Approximate values: calculated results with some random noise added.

This section concerns a vacancy–nitrogen defect pair (V(Zn)–N(O)) in IGZO (P2/m, monoclinic, an ordered alloy) (remark: the host may rearrange around N_O–v_Zn(0); N_O–v_Zn can rearrange into a lower defect; the host may rearrange around v_Zn(0)), whose binding energy Eb (positive if bound) for neutral pair from neutral constituents in approximate HSE06 is about 2.16 eV.
Based on approximate r2SCAN+rVV10 with HSE06 band edges, the Schottky barrier height for holes for Fm-3m TaN(100) on P-421m BaS3(001) (remark: this method failed a lab check: a barrier's change between two metals on one substrate) is estimated at about 1.3 eV.
The value we adopt for the approximate r2SCAN interface segregation energy E_seg with respect to bulk Si of Bi substituting for Ge or Si at the Ge/Si(001) heterointerface (0.84×10¹⁴ per cm²) is about 0.0 eV.
Applied to 1L-WSTe/1L-MoSe2 (remark: this method failed a lab check: barrier for holes), approximate r2SCAN+rVV10 with HSE06 band edges gives the barrier height for holes going from the bottom layer to the top layer as -1.3 eV.
The table lists the approximate r2SCAN E(+1/0) - E_VBM for Sr on Hf's site in HfO2 (Pca21) (remark: the host may rearrange around Sr_Hf(+1)) as about -0.10 eV.
For Zr on Hf's site next to a vacancy of Hf in HfO2 (Pca21) (remark: Zr_Hf–v_Hf(-4) may not be converged; Zr_Hf–v_Hf can rearrange into a lower defect; v_Hf(-4) may not be converged; v_Hf can rearrange into a lower defect), the binding energy Eb (positive if bound) for Zr(Hf)^{0} + V(Hf)^{-4} -> (Zr(Hf)-V(Hf))^{-4} at the approximate HSE06 level of theory is about 0.19 eV.
If approximate HSE06 is used for Fe on Ga's site next to Sn on Ga's site in wurtzite GaN (P63mc), the resulting binding energy Eb (positive if bound) for neutral pair from neutral constituents is 0.9 eV.
The approximate r2SCAN result for the binding energy Eb (positive if bound) for Hf(Al)^{+1} + N(i)^{+1} -> (Hf(Al)-N(i))^{+2} of Hf on Al's site next to interstitial N in wurtzite AlN (P63mc) is about -0.74 eV.
The approximate r2SCAN number for the migration energy along [0 0 1] of potassium interstitial migration in orthorhombic disilicon dinitride oxide (1+ charge state) is about 1.35 eV.
For the binding energy Eb (positive if bound) for In(Hf)^{-1} + S(O)^{+2} -> (In(Hf)-S(O))^{+1} of a sulfur–indium defect pair (S(O)–In(Hf)) in monoclinic hafnia (P21/c, monoclinic) (remark: a level of In_Hf–S_O may be missing), approximate r2SCAN yields 0.67 eV.
The approximate r2SCAN+rVV10 with HSE06 band edges result for the barrier height for holes going from the film to the substrate of Pnma LaYO3(100) on Pm-3m ScF3(110) is about 3.05 eV.
What does approximate HSE06 give for the site-energy difference ΔE (AlAs interior − GaAs interior) of the Se-on-As substitutional defect at the interface of AlAs on (001)-oriented GaAs (1.56×10¹⁴ per cm²)? -0.1 eV.
Here the site energy w.r.t. the main interface site (substitutional, bulk-like Si) for Si0.5Ge0.5 on (111) Si with Tl substitution for either Ge or Si at the interface (1.95×10¹⁴ per cm²) (remark: the alloy is an ordered stand-in) is given by approximate r2SCAN as 0.17 eV.
The approximate r2SCAN barrier height for holes going from Al0.25Ga0.75N to GaN for the interface of Al0.25Ga0.75N grown on (0001) GaN is -0.1 eV.
The value we adopt for the approximate r2SCAN highest TS energy among impurity hops of niobium-vacancy-assisted migration of niobium-site zinc in bcc niobium metal is 0.76 eV.
When a vacancy–vacancy defect pair (V(O)–V(O)) in rutile germania (P42/mnm, tetragonal) (remark: at or just beyond a band edge in HSE06) is treated with approximate HSE06, the E(0/-2) - E_VBM is 4.1 eV.
This section concerns a chlorine–carbon defect pair (Cl(O)–C(Al)) in alpha-aluminum oxide (R-3c, rhombohedral) (remark: C_Al–Cl_O(-3) has rearranged away from the named sites; C_Al–Cl_O(-4) can rearrange into a lower defect; C_Al–Cl_O(-4) has rearranged away from the named sites; C_Al–Cl_O(-4) may not be converged; C_Al–Cl_O can rearrange into a lower defect), whose E_CBM - E(-3/-4) in approximate HSE06 is about 1.6 eV.
Applied to a vacancy–gallium defect pair (V(In)–Ga(In)) in bixbyite indium(III) oxide (remark: the host may rearrange around Ga_In–v_In(+1); the host may rearrange around v_In(+1)), approximate HSE06 gives the binding energy Eb (positive if bound) for Ga(In)^{0} + V(In)^{+1} -> (Ga(In)-V(In))^{+1} as 0.15 eV.
